Estimates from a network trained on simulations for possibly hypothetical materials.

Crystal; Space group; Case; Functional; Remark; Result
Ca2NdV3O11; P21/c; -; ML-HSE06; -; E_f -2.94 eV atom⁻¹
Mg3Ir2; R-3; (11-20) surface; ML-r²SCAN; -; surface energy 1.27 J m-2
nickel monoaluminide (110) bonded to magnesium aluminate (001); -; -; ML-r²SCAN+rVV10 with HSE06 band edges; -; electron barrier height 3.29 eV
Bi3Mo4O16; #9; -; ML-r²SCAN; -; E_f -1.86 eV atom⁻¹
La6Zn2Sn2As2PS5; #8; -; ML-r²SCAN+rVV10; -; predicted E_gap 0.00 eV
hexagonal nickel arsenide (10-10)/cubic zinc oxide (100); -; -; ML-r²SCAN+rVV10 with HSE06 band edges; this method failed a lab check; electron barrier height 1.10 eV
spinel zinc cobaltite; -; -; ML-r²SCAN+U; without LO-TO splitting; maximum zone-center phonon frequency (no LO-TO splitting) 717 cm^-1
Al4CaS7; #31; aluminum antisite on the calcium site; ML-HSE06; further charges may be stable; (+1/0) thermodynamic transition level above the valence band edge 2.41 eV